Cu3La(101) surface [Pnma] by ML-RPBE => Ead of H using RPBE -0.41 eV
LaO3W(001) surface [P-42m] by ML-RPBE => ΔE_ads(OH) at the RPBE level -1.61 eV
MnN2Ra(100) surface [P21/c] by ML-r²SCAN => H adsorption energy (r2SCAN) -0.40 eV
AsOVY(001) surface [P4/nmm] by ML-RPBE => Ead of H using RPBE -0.47 eV